Estimated by a model fitted to DFT

crystal, method, remark, interfacial work of separation [J/m2]
Ce(111) on a C54-type TiSi2(010) substrate, ML-r2SCAN+rVV10, "this method has passed no lab check, and failed one on pairs that react", 2.9
TiN(100) (Fm-3m)/ZrO2(111) (Fm-3m) interface, ML-r2SCAN+rVV10, this method failed a lab check: work of separation, 1.5
I4/mmm Ca4As2O(101) on R-3m KNdTe2(10-11), ML-r2SCAN+rVV10, -, 1
Pm-3n V3Si(111) on P63mc ZnO(0001)A, ML-r2SCAN+rVV10, this method failed a lab check: work of separation, 4
ZrGeTe4(010) (Cmc21)/InGaSb2(100) (P-4m2) [zincblende (110)] interface, ML-r2SCAN+rVV10, -, 0.2
BaAg5(10-10) (P6/mmm)/GeSe(100) (Pnma) interface, ML-r2SCAN+rVV10, this method failed a lab check: work of separation, 1
R-3 MgTiO3(10-14) on Fm-3m SrF2(111), ML-r2SCAN+rVV10, -, 1
Ti3AlN(110) (Pm-3m)/Pb2ZrTiO6(100) (I4mm) [perovskite (110)] interface, ML-r2SCAN+rVV10, this method failed a lab check: work of separation, 3.3